formula; space group; functional; interband ε2 (5 eV)
La₂ScPd₉; P4/mmm, #123; ML-r2SCAN; 10.9
Ti3BeB5; R32; ML-r2SCAN; 9.4
MgAgAuIn; F4̄3m, #216; ML-r2SCAN; 2.53
Ti₅Al₅Ir₁₂Pd₁₈; Cmm2, #35; ML-r2SCAN; 7.40
Y₃Nb₃N; Fd3̄m, #227; ML-r2SCAN; 6.97
ordered Zr₀.₅Ti₀.₅B₂; P6/mmm, #191; ML-r2SCAN; 9.1
Pt2Ag2B; P4/mbm; ML-r2SCAN; 6.79
TbYMnCoNi6Ge6; P-43m; ML-r2SCAN; 9.7
LaSc2PdZr2Sn3; Amm2; ML-r2SCAN; 9.5
Ca₂Mn₄NiBi₃O₁₅; Pm, #6; ML-r²SCAN+U; 5.61
Ce9Bi6SbAs4; Pnma; ML-r²SCAN+rVV10; 9.2
La2Rh4AgPd3; P3m1; ML-r2SCAN; 7.45